Predictions of a model fitted to DFT for known or invented materials (not simulated directly).

Within ML-r²SCAN, Cs2K4Cd2O5 (C2/m) is found to have a predicted energy gap of 1.70 eV. Within ML-r²SCAN+U and HSE06, CaCoTeO5 (C2/c) is found to have an electronic part of the relative permittivity (εel) of 3.55. 1L-MoS2 on a Nb(110) electrode was studied in ML-r²SCAN+rVV10 with HSE06 band edges (remark: this method failed a lab check), where its Schottky barrier height for electrons equals 0.80 eV. The (101) surface plane of Cs3AuGe2Ag2 (#62) was studied in ML-r²SCAN, where its surface energy equals 0.24 J/m². amorphous Si63Al37 oxynitride with 28% N was studied in ML-HSE06 (remark: a learned potential made the glass), where its predicted Eg including tail states equals 4.67 eV. Lu3AgSe3S2 (#111) was studied in ML-r²SCAN, where its ΔEf equals -1.83 eV per atom. Within ML-r²SCAN+rVV10, NaAsSe2 (#7) is found to have a hole mass of 1.37 m_0. cubic Cs2PbCl6(110) on cubic Si(110), fit 3 was studied in ML-r²SCAN+rVV10 with HSE06 band edges, where its VBO (Cs2PbCl6 relative to Si) equals -1.85 eV. Li2FeGa4Se8 (#1) was studied in ML-r²SCAN, where its bulk modulus K equals 37.1 GPa. Within ML-r²SCAN+rVV10, ZnPd5 (#191) is found to have a shear modulus of elasticity of 53 GPa. Within ML-r²SCAN+rVV10, the Li(110)–Li2CO3(001) (zabuyelite type) interface (remark: this method failed a lab check) is found to have an ideal work of separation of 0.43 J/m². Within ML-r²SCAN+rVV10 with HSE06 band edges, hexagonal V2AlC(0001)/cubic SrTiO3(100) (remark: this method failed a lab check) is found to have a Schottky barrier height for electrons of 0.19 eV. Within ML-r²SCAN+rVV10, amorphous Hf81Al10Zn9 oxynitride with 27% N (remark: a learned potential made the glass) is found to have a formation energy per atom (E_form) of -2.99 eV per atom. Within ML-r²SCAN+rVV10, the cubic BaTe(100)/tetragonal Cs2HgO2(001) interface (remark: this method failed a lab check) is found to have an ideal work of separation of 0.28 J/m². Within ML-r²SCAN, a neutral C vacancy in Be5SiB2C (I-4m2) (C-rich) is found to have a formation energy of 2.58 eV. Within ML-r²SCAN with hybrid band edges, the Pr0.8Sc0.2O1.5/GaN interface (remark: a learned potential made the glass; this method failed a lab check; 4f levels left out) is found to have a CBO (Pr0.8Sc0.2O1.5 relative to GaN) of 1.52 eV. Within ML-r²SCAN, V2MoO8 (#164) is found to have an ε_elec from r2SCAN of 5.88. The (10-14) surface plane of BiAuSe2 (#166) was studied in ML-r²SCAN, where its ionization potential equals 5.17 eV. Within ML-HSE06, Tl3CaZn2Cl9 (#164) is found to have a predicted energy gap of 4.66 eV. Within ML-r²SCAN, ordered Ra2MgHf2.5Ti0.5O9 (#38) (remark: without LO-TO splitting) is found to have a maximum zone-center phonon frequency (no LO-TO splitting) of 782 cm-1. La4Cu3Au (#25) was studied in ML-r²SCAN, where its bulk modulus K equals 54 GPa. the InAs1−xSbx (x = 0.125)/In0.875Ga0.125As0.6875P0.3125 heterojunction (substrate: In0.5Ga0.5As(110)) was studied in ML-HSE06 with spin–orbit coupling (remark: this method failed a lab check), where its CBO (In0.875Ga0.125As0.6875P0.3125 relative to InAs0.875Sb0.125) equals 0.11 eV. orthorhombic Ti3B4(001)/zinc-blende AgI(100) was studied in ML-r²SCAN+rVV10 with HSE06 band edges (remark: this method failed a lab check), where its Schottky barrier height for electrons equals 0.38 eV. The (0001) surface plane of BiTa7O19 (#188) (from the bulk band edges) was studied in ML-r²SCAN, where its ionization potential equals 8.69 eV. Within ML-r²SCAN+rVV10 with HSE06 band edges, Cu3Au-type VIr3(110)/chalcopyrite CuInTe2(110) (remark: this method failed a lab check) is found to have a Schottky barrier height for electrons of 0.26 eV. A pair of Dy_La and La_Dy antisite defects in K3Dy2LaTe6 (#12) (charge: 0) was studied in ML-r²SCAN+rVV10, where its formation energy of a pair of neighbouring anti-site defects equals -0.04 eV. the In0.4375Ga0.5625As0.1875P0.8125/AlAs heterojunction (substrate: InP(001)) was studied in ML-HSE06 with spin–orbit coupling (remark: this method failed a lab check), where its VBO (In0.4375Ga0.5625As0.1875P0.8125 relative to AlAs) equals 0.22 eV. Within ML-HSE06 with spin–orbit coupling, the In0.1875Al0.125Ga0.6875As0.625P0.375/In0.3125Al0.4375Ga0.25As0.75P0.25 heterojunction (substrate: InP(001)) (remark: this method failed a lab check) is found to have a VBO (In0.1875Al0.125Ga0.6875As0.625P0.375 relative to In0.3125Al0.4375Ga0.25As0.75P0.25) of 0.19 eV. Within ML-HSE06, Cu-site Mg (Mg_Cu) in α-BaCu2Se2 (remark: further charges may be stable) is found to have a charge-state transition level (+/0) referenced to the VBM of 1.72 eV. Within ML-r²SCAN+rVV10, amorphous As39Sb20Se41 (remark: a learned potential made the glass) is found to have a density of 4.93 g/cm3. Within ML-HSE06, Zn3(BO3)2 (R-3c) is found to have a predicted energy gap of 4.91 eV. BeAl15Hf7O36(AsO4) (#1) was studied in ML-r²SCAN, where its ε_elec from r2SCAN equals 3.50.